# Properties predicted by machine learning

At the ML-DFT-r2SCAN level, Pt2TiGe (space group Fm-3m) shows a bulk elastic modulus of 178 GPa.
According to ML-DFT-r2SCAN, the (001) surface plane of SrIr4PbGe2Ta2 (space group P4/mmm) has a work function Φ of 2.75 eV.
At the ML-r2SCAN+rVV10 with HSE06 band edges level, the TaN(110)/1L-α-In2Se3 (tetrahedral In down) junction (remark: this method failed a lab check) shows an n-type barrier height of 0.47 eV.
At the ML-r2SCAN+rVV10 level, BeYInSe3 (space group P21/m) shows a mh of 0.64 m_e.